Estimates for ideal, clean interfaces

orthorhombic ScAlN₂ (010) [wurtzite (10-10)]/orthorhombic LaInO₃ (001) stack by surrogate r²SCAN+rVV10 => work of separation 2.05 J m-2
Pbam Bi2Al4O9(010) on F-43m CdTe(110) by surrogate r²SCAN+rVV10 => work of separation 0.25 J m-2
cubic ScB₁₂ (111)/bcc Cs (100) stack by surrogate r²SCAN+rVV10 => work of separation 1.18 J m-2
cubic TaC (100)/rhombohedral MgPSe₃ (0001) stack by surrogate r²SCAN+rVV10 (remark: this method failed a lab check: work of separation) => work of separation 0.65 J m-2
fcc Cu (110)/tetragonal CoSn₂ (101) stack by surrogate r²SCAN+rVV10 => work of separation 2.28 J m-2
I4/mmm MoSi2(001) on P63/mmc Mo2GaC(10-10) by surrogate r²SCAN+rVV10 => work of separation 2.81 J m-2
tetragonal Ta₂Ni (101)/zircon-type CaCrO₄ (101) stack by surrogate r²SCAN+rVV10 (remark: this method failed a lab check: work of separation) => work of separation 3.04 J m-2
B1 HoS (100)/tetragonal HfH₂ (101) stack by surrogate r²SCAN+rVV10 => work of separation 1.36 J m-2
B2 TbZn (111)/hexagonal MoSe₂ (0001) stack by surrogate r²SCAN+rVV10 (remark: this method failed a lab check: work of separation) => work of separation 1.63 J m-2
Rh (001)/BaO-ended BaSnO₃ (001) by surrogate r²SCAN+rVV10 (remark: this method failed a lab check: a work of adhesion's change between two substrates) => work of separation 1.05 J m-2
orthorhombic Ni₃B (001)/bct In (110) stack by surrogate r²SCAN+rVV10 => work of separation 2.85 J m-2
orthorhombic NbB (010)/monoclinic Ta₆S (100) stack by surrogate r²SCAN+rVV10 => work of separation 4.1 J m-2
R-3m Bi3Se4(0001) on R-3m RbNdS2(0001) by surrogate r²SCAN+rVV10 (remark: this method failed a lab check: work of separation) => work of separation 0.25 J m-2
Pm-3m CuAu3(100) on I4/mcm Hf2Si(001) by surrogate r²SCAN+rVV10 => work of separation 4.35 J m-2
hexagonal TaS₂ (0001)/tetragonal AlGaAs₂ (100) [zincblende (110)] stack by surrogate r²SCAN+rVV10 (remark: this method failed a lab check: work of separation) => work of separation 0.44 J m-2
rutile-type CoF₂ (100)/orthorhombic perovskite YScO₃ (100) stack by surrogate r²SCAN+rVV10 => work of separation 1.69 J m-2